ML-r²SCAN gives Pb$_{2}$IrS$_{6}$ in Pc a zero-point energy of 35 meV per atom.
ML-r²SCAN predicts that Ca$_{4}$Ni$_{3}$N$_{5}$ in C2/m has an Im ε$_{inter}$ at ħω = 2 eV of 7.
ML-r2SCAN+rVV10 gives Ba$_{2}$ScSb$_{2}$ in Ibam a dip reflectance of 27 %.
ML-r2SCAN+U gives Fe$_{3}$B$_{7}$O$_{13}$Br in C2 a density of 3.9 g/cc.
ML-HSE06 gives C replacing O in CaMgGe$_{2}$O$_{6}$ in C2/c (remark: further charges may be stable) an acceptor level (0/-1) below E$_{c}$ of 2.0 eV.
ML-r2SCAN+U and HSE06 predicts that CaGdCrMoO$_{6}$ in Pc has a highest figure of merit for piezoelectric energy harvesting of 0.7 GPa.
ML-r²SCAN gives Rb$_{2}$UPuO$_{6}$ in Fm$\bar{3}$m an E(VB) − E(VB−1) in the spin channel of the valence-band maximum of 0.11 eV.
ML-r²SCAN predicts that lithium antimonate (LiSbO$_{3}$) in R$\bar{3}$ has a phonon free energy at 600 K of -27 meV per atom.
ML-r²SCAN gives Hf5Co8Y2Ga5 in C2/c a density of 10 g/cc.
ML-r2SCAN+rVV10 gives K$_{2}$SiAs$_{2}$ in Ibam (for T = 300 K) a lattice contribution to the thermal diffusivity of 1.4 mm²/s.
ML-r²SCAN gives Mn$_{3}$Ga$_{2}$Si$_{3}$ in P$\bar{1}$ a phonon free energy at 50 K of 43 meV per atom.
ML-r2SCAN shifted to the HSE06 gap predicts that ZnPa$_{2}$O$_{6}$ in Immm has a 589 nm birefringence of 0.06.